These notes report only estimates from a machine-learned model of what the named methods would give, not calculations or measurements. Some random noise has been added.

In estimated HSE06 hybrid DFT, the binding energy Eb (positive if bound) for neutral defects associated with Li at an interstitial site neighboring substitutional La on the Si site in zinc-blende Si0.5Ge0.5 (ordered alloy) is about 2.01 eV.
Estimated HSE06 hybrid DFT | an Ag interstitial defect paired with a Mg-on-Si substitution in zinc-blende Si0.5Ge0.5 (ordered alloy) | complex binding energy (neutral pair from neutral constituents, isolated defects minus complex) | about 1.8 eV
For a system consisting of the complex formed by a substitutional In atom and the Au interstitial in Si (silicon), the estimated HSE06 hybrid DFT binding energy Eb (neutral pair from neutral constituents, energy cost of separating the pair) is about 1.4 eV.
For a nearest-neighbor Cr_i–C_Ge pair in zinc-blende SiGe (ordered alloy), the complex binding energy (energy released on pairing) for neutral defects expected from estimated HSE06 hybrid DFT is about 0.8 eV.
Q: What is the estimated HSE06 hybrid DFT binding energy of the complex (neutral defects, > 0 is attractive) for the Co-Cr pair (Co_i–Cr_i) in zincblende SiGe (ordered alloy phase)? A: about 1.1 eV.
At the estimated HSE06 hybrid DFT level, the neutral-interstitial binding energy for the defect in α-germanium made by adding interstitial Nb to a vacancy decorated with one Sn on adjacent substitutional sites is 2.70 eV.
Property: pairing energy for neutral defects (positive means attraction); system: the Zn-Pt pair (Zn_{i}–Pt_{i}) in zinc-blende SiGe (F-43m, No. 216, alloy with ordered site occupancy); estimated HSE06 hybrid DFT value: 1.2 eV.
Applied to Cl on Ge's site next to F on Ge's site in diamond-cubic Ge (Fd-3m), estimated HSE06 hybrid DFT gives the binding energy (positive if they attract) (between neutral defects) as about 2.4 eV.
For the lithium–chromium complex (Liᵢ–Cr_Si) in zinc-blende Si₀.₅Ge₀.₅ (ordered alloy), estimated HSE06 hybrid DFT gives the pair binding energy (positive = bound) for neutral defects as about 1.7 eV.
The entry for the complex formed when one Cl atom in an interstitial position joins a vacant site bordered by three B in substitutional positions in Si (remark: all defects neutral) records the estimated HSE06 hybrid DFT stepwise interstitial binding energy as 5.57 eV.
The predicted capture energy (drop in energy on adding one neutral interstitial to the neutral cluster) for the vacancy-centred SeV cluster in diamond cubic Si (Fd-3m) with an extra Nb atom between lattice sites attached, using estimated HSE06 hybrid DFT, is 2.9 eV.
Evaluating the total complex binding energy (summed formation energies of the neutral constituents minus that of the neutral cluster) for a dopant-vacancy complex of composition Al2BeV in Si-I with estimated HSE06 hybrid DFT gives about 3.52 eV.
For the complex formed when interstitial vanadium joins a monovacancy with one Sb substituted in its first shell in diamond cubic Si (Fd-3m), the interstitial trapping energy (energy before capture minus energy after, neutral charge states throughout) expected from estimated HSE06 hybrid DFT is 2.5 eV.
